Sr4YTaGeO10 (P-3m1), at 300 K
functional: ML-r2SCAN
isotope-pure lattice thermal conductivity (LTC): 2.27 W m⁻¹ K⁻¹